ML-r2SCAN meta-GGA gives As₂O₆Pt (space group Pmna, #53) (remark: without LO-TO splitting) a highest Γ-point phonon frequency of 914 cm^-1.
ML-r2SCAN meta-GGA predicts that O₃SbSc (space group P6₃cm, #185) has a directionally averaged lattice thermal conductivity κl at room temperature for a monoisotopic composition (Peierls–Boltzmann equation, r2SCAN) of 6.6 W/(m K).
ML-r2SCAN with HSE06 band edges gives the 6H-SiC(000-1)/La₅Si₃ interface (remark: this method failed a lab check) a φBn of 1.79 eV.
an ML model of the study of a defect (r2SCAN, against HSE06's band edges) gives the Te(S) defect in CuLa₃S₇Si (space group P6₃, #173) (remark: further charges may be stable) an E_f(defect) at EF = (EV + EC)/2 for the most favorable chemical potentials of 0.45 eV.